Predictions of a model fitted to DFT for possibly hypothetical materials (not first-principles results)

The (10-10) surface of SrZn(CO3)F2 (P63/m) was studied in ML-DFT-r2SCAN, where its energy of filled surface states above the top of the valence band equals 0.80 eV.